Machine-learning estimates, not calculations

At the ML-estimated r2SCAN+rVV10 level, Rh(001) on TaN(110) (rock salt structure) (remark: this method has passed no lab check, and failed one on pairs that react) shows a reversible work per unit area to separate the interface into two free surfaces of 5.23 J/m².